Machine-learning estimates, not calculations

Compound; Symmetry; System; Method; Remark; Result
monoclinic hafnium dioxide; -; Zr incorporated on the Hf sublattice complexed with Si incorporated on the O sublattice; ML-predicted HSE06; shallow levels aren't counted; transition level ε(0/−) measured from the VBM 3.31 eV
ZB gallium(III) arsenide; -; N interstitial complexed with F incorporated on the As sublattice; surrogate HSE06; -; Eb (F_As²⁺ + N_i⁻ → (F_As-N_i)⁺, energy released on pairing) 2.27 eV
diamond cubic Si; Fd-3m; Pt on Si's site next to interstitial Mn; estimated HSE06; shallow levels aren't counted; transition level ε(+/0) measured down from the CBM 0.47 eV
wurtzite GaN; P63mc; N on Ga's site next to N on Ga's site; ML-estimated HSE06; -; Eb (N_Ga⁻ + N_Ga⁰ → (N_Ga-N_Ga)⁻, energy released on pairing) 2.19 eV
α-aluminium oxide; No. 167; Sn incorporated on the Al sublattice complexed with Si incorporated on the Al sublattice; ML-estimated HSE06; -; Eb (Si_Al⁺ + Sn_Al⁻ → (Si_Al-Sn_Al)⁰, energy released on pairing) 0.69 eV
beta-Si3N4; P63/m; B on Si's site next to C on Si's site; ML-HSE06; -; Eb (B_Si⁻ + C_Si⁻ → (B_Si-C_Si)²⁻, energy released on pairing) -0.15 eV
alpha-quartz silicon dioxide; No. 154; Li interstitial complexed with the Fe interstitial; surrogate HSE06; -; Eb (Fe_i⁺ + Li_i⁺ → (Fe_i-Li_i)²⁺, energy released on pairing) -1.11 eV
HfSiO4; I41/amd; In on Hf's site next to interstitial Cu; ML-predicted HSE06; shallow levels aren't counted; transition level ε(0/2−) measured from the VBM 6.1 eV